Surrogate-model predictions

| crystal | symmetry | system | functional | result |
|---|---|---|---|---|
| monoclinic HfO2 | P21/c | N_O-V_Hf pair | ML-estimated HSE06 | binding energy with the Fermi level at the conduction band's bottom -1.02 eV |
| diamond cubic Si | - | La replacing a Si atom paired with Na on the Si site | ML-estimated HSE06 | binding energy of the neutral pair 2.35 eV |
| zinc-blende GaAs | - | Al on the Ga site next to interstitial C | surrogate HSE06 | complex binding energy, Al_Ga(0) + C_i(0) → Al_Ga–C_i(0) 0.34 eV |
| 4H-SiC | - | nearest-neighbour configuration of Pt occupying one Si site and substitutional As on the C site | estimated HSE06 | charge-conserving binding energy for As_C(+1) + Pt_Si(0) → As_C–Pt_Si(+1) 0.54 eV |
| wurtzite GaN | - | Na_Ga-Zn_Ga complex | ML-HSE06 | binding energy (positive if they attract) (Na_Ga(-2) + Zn_Ga(-1) → Na_Ga–Zn_Ga(-3)) -0.97 eV |
| β-Ga2O3 | - | F-on-O substitution directly beside Zr on the Ga sublattice | ML-estimated HSE06 | pair binding energy for a Fermi level at mid-gap -0.62 eV |